According to ML-r2SCAN+rVV10, monolayer h-BN on ZrC(100) has an unrelaxed interfacial cleavage energy of 0.4 J/m2.
According to ML-r2SCAN meta-GGA, a pair of Cr_Sc and Sc_Cr antisite defects in Sc2Cr2C3 in C2/m (charge: 0) has an antisite pair formation energy (nearby sites) of 2.3 eV.
According to ML-r2SCAN meta-GGA, Lu3HgN in Pm-3m has a mean linear CTE at 300 K of 9 ×10⁻⁶ K⁻¹.
According to ML-r2SCAN+U, Fe and Ti on each other's sites in FeTiO3 in Pnma (charge: 0) has an antisite pair formation energy (nearby sites) of 0.8 eV.
According to ML-r2SCAN meta-GGA, YMo2N5(0 4 1) surface in Cmm2 has a γ_surf of 1.1 J/m2.
At the ML-r2SCAN+rVV10 level, Mg2Sn (111) [Fm-3m] deposited on Cu2ZnSnSe4 (100) [I-4] (remark: this method failed a lab check) shows a work of separation (WoS) of 0.9 J/m2.
According to ML-r2SCAN+rVV10 with HSE06 band edges, SnO2 (110) [P42/mnm] on top of ScAlO3 (100) [Pnma] has a barrier height for holes going from the film to the substrate of 0.4 eV.
According to ML-r2SCAN meta-GGA, SrYAgSe2S in Cmcm (at 300 kelvin) has a κ_lat without phonon-isotope scattering of 1.6 W/mK.